Machine-learning estimates, not calculations

According to ML-estimated r²SCAN+rVV10, Pnma TiB(001) on I4/mcm Ba3TiS5(001) (remark: this method failed a lab check: work of separation) has a work of separation of 1.67 J/m2.

According to ML-estimated r²SCAN+rVV10, a hexagonal La(0001)/FeAl₆(111) stack has a work of separation of 2.48 J/m2.

According to ML-estimated r²SCAN+rVV10, a BaSe(100)/trigonal SiO₂(101̄1) stack has a work of separation of 1.47 J/m2.

According to ML-estimated r²SCAN+rVV10, a Co₂FeAl(111)/WSe₂(0001) stack (remark: this method failed a lab check: work of separation) has a work of separation of 0.95 J/m2.

According to ML-estimated r²SCAN+rVV10, Ca(001) on MgF₂(101) (rutile type) (remark: this method failed a lab check: a work of adhesion's change between two substrates) has a work of separation of 0.64 J/m2.

At the ML-estimated r²SCAN+rVV10 level, an YPt₂(110)/Ti₂AlN(0001) stack shows a work of separation of 4.55 J/m2.

According to ML-estimated r²SCAN+rVV10, a RhSi(100)/AlTaO₄(010) stack (remark: this method failed a lab check: work of separation) has a work of separation of 1.47 J/m2.

According to ML-estimated r²SCAN+rVV10, a NbRh₃(100)/Nb₃Te(100) stack has a work of separation of 4.58 J/m2.

At the ML-estimated r²SCAN+rVV10 level, Pmmm KAuO2(001) on P21/c Bi2O3(010) shows a work of separation of 0.25 J/m2.

At the ML-estimated r²SCAN+rVV10 level, a Hf(101̄1)/LaCuO₂(011̄2) stack (remark: this method failed a lab check: work of separation) shows a work of separation of 2.79 J/m2.

At the ML-estimated r²SCAN+rVV10 level, Mg(0001) on C-terminated W₂C(110) (ζ-Fe2N type) (remark: this method has passed no lab check, and failed one on pairs that react) shows a work of separation of 2.38 J/m2.

According to ML-estimated r²SCAN+rVV10, a PtTe(0001)/BaZnOS(110) stack (remark: this method failed a lab check: work of separation) has a work of separation of 0.64 J/m2.

According to ML-estimated r²SCAN+rVV10, a Nb₃Au(100)/Pt(100) stack has a work of separation of 5.87 J/m2.

According to ML-estimated r²SCAN+rVV10, a LaMg₂(100)/PdAs₂(110) stack has a work of separation of 2.95 J/m2.

According to ML-estimated r²SCAN+rVV10, R-3m Bi(01-15) on Fm-3m TiC(100) has a work of separation of 0.9 J/m2.

According to ML-estimated r²SCAN+rVV10, R-3c LaCuO3(11-20) on P6/mmm YB2(11-20) has a work of separation of 4.52 J/m2.

According to ML-estimated r²SCAN+rVV10, a CaZnF₄(101)/BiO₂(001) stack has a work of separation of 0.89 J/m2.

At the ML-estimated r²SCAN+rVV10 level, a ZrRu(110)/RbSmSe₂(101̄4) stack (remark: this method failed a lab check: work of separation) shows a work of separation of 1.5 J/m2.

According to ML-estimated r²SCAN+rVV10, a hexagonal Co(101̄0)/In(001) stack has a work of separation of 2.33 J/m2.

According to ML-estimated r²SCAN+rVV10, a ScGe(111)/SrMoO₄(101) stack (remark: this method failed a lab check: work of separation) has a work of separation of 0.71 J/m2.

According to ML-estimated r²SCAN+rVV10, Pm-3m NiAl(111) on I4/mmm Y2BiO2(101) has a work of separation of 2 J/m2.

At the ML-estimated r²SCAN+rVV10 level, a LiTa₃O₈(010)/hexagonal GaN(101̄0) stack shows a work of separation of 2.07 J/m2.

At the ML-estimated r²SCAN+rVV10 level, a hexagonal La(0001)/TaSb₂(101̄) stack shows a work of separation of 2.39 J/m2.

At the ML-estimated r²SCAN+rVV10 level, a Ru₇B₃(101̄0)/W₂C(010) stack shows a work of separation of 5.21 J/m2.